Estimates for ideal, clean interfaces

- CrB-type TaB(010) on hexagonal Nb2GaC(0001): estimated r²SCAN+rVV10 interfacial work of separation 5.95 J m⁻²
- cubic LuMg(100) on L12 NbIr3(100): estimated r²SCAN+rVV10 interfacial work of separation 5.06 J m⁻²
- R-3 MgPdF6(0001) on P21/m TiS3(001): estimated r²SCAN+rVV10 interfacial work of separation 0.42 J m⁻²
- rock-salt NdS(100) on rhombohedral NiS(11-20): estimated r²SCAN+rVV10 interfacial work of separation 1.88 J m⁻²
- cubic VN(100) on tetragonal TiAlN2(110) [rock salt (100)]: estimated r²SCAN+rVV10 interfacial work of separation 3.72 J m⁻²
- interface between Pb(001) and Ta2O5(100): estimated r²SCAN+rVV10 (remark: this method failed a lab check: a work of adhesion's change between two substrates) interfacial work of separation 0.43 J m⁻²
- Fm-3m Rb2PtCl6(111) on P-3m1 SnSe2(0001): estimated r²SCAN+rVV10 interfacial work of separation 0.23 J m⁻²
- Cd(0001) on CaO(001) (rock salt structure): estimated r²SCAN+rVV10 (remark: this method failed a lab check: a work of adhesion's change between two substrates) interfacial work of separation 0.63 J m⁻²
- P42/mnm SnO2(100) on Pnnm OsSb2(110): estimated r²SCAN+rVV10 interfacial work of separation 0.63 J m⁻²
- tetragonal Ta5Ge3(110) on monoclinic HfSe3(001): estimated r²SCAN+rVV10 (remark: this method failed a lab check: work of separation) interfacial work of separation 1.86 J m⁻²
- interface between Mg(0001) and Ta2B(101): estimated r²SCAN+rVV10 (remark: this method has passed no lab check, and failed one on pairs that react) interfacial work of separation 2.56 J m⁻²
- tetragonal HfO2(100) on tetragonal KrF2(101): estimated r²SCAN+rVV10 interfacial work of separation 1.1 J m⁻²
- tetragonal MoO2(100) on tetragonal Ti5Te4(110): estimated r²SCAN+rVV10 interfacial work of separation 1.06 J m⁻²
- rhombohedral Ca2AsI(10-14) on antiperovskite Na3OCl(100): estimated r²SCAN+rVV10 interfacial work of separation 1.51 J m⁻²
- C2/c ZrMo2O8(001) on R-3m NaTmS2(10-14): estimated r²SCAN+rVV10 interfacial work of separation 0.69 J m⁻²
- hexagonal Ru(0001) on tetragonal Mo5Si3(101): estimated r²SCAN+rVV10 interfacial work of separation 5.25 J m⁻²
- tetragonal Sn(110) on hexagonal NbN(10-10): estimated r²SCAN+rVV10 interfacial work of separation 1.09 J m⁻²
- γ′-Cu3Al(021) on fcc Ag(100): estimated r²SCAN+rVV10 interfacial work of separation 2.27 J m⁻²
- C15 NdMg2(110) on hexagonal C(0001): estimated r²SCAN+rVV10 interfacial work of separation 0.83 J m⁻²
- interface between Hf(0001) and rutile-type TiO2(110): estimated r²SCAN+rVV10 (remark: this method failed a lab check: a work of adhesion's change between two substrates) interfacial work of separation 3.16 J m⁻²
- cubic ErSb(100) on spinel ZnRh2O4(100): estimated r²SCAN+rVV10 (remark: this method failed a lab check: work of separation) interfacial work of separation 3.16 J m⁻²
- cubic ScAs(100) on cubic C(100): estimated r²SCAN+rVV10 (remark: this method failed a lab check: work of separation) interfacial work of separation 2.87 J m⁻²
- P6/mmm MgB2(0001) on P6/mmm ScB2(0001): estimated r²SCAN+rVV10 interfacial work of separation 7.18 J m⁻²
- fcc Cu(111) on AlB2-type YSi2(10-11): estimated r²SCAN+rVV10 interfacial work of separation 2.35 J m⁻²